compound	symmetry	case	theory	frequency below which heat is carried (50%) [cm-1]
BaSr2MgGe2O8	P-3m1	T/K = 300	ML-r2SCAN	82.1
Ti2Ni2GaBi	I-42d	T/K = 300	ML-r2SCAN	52.7
Na2NiO2	Immm	at 300 K	ML-r2SCAN+U	117
Na2Ca(CO3)2	R-3m	T/K = 300	ML-r2SCAN	82.3
Ba12Nb6MoO30	P-1	T/K = 300	ML-r2SCAN	42.1
NdYMgSiO6	P2_1	T/K = 300	ML-r2SCAN	64.0
Sr2CaSnTe4	P2/m	T/K = 300	ML-r2SCAN+rVV10	41.8
Y3NbO7	Pnma	T/K = 300	ML-r2SCAN	65.5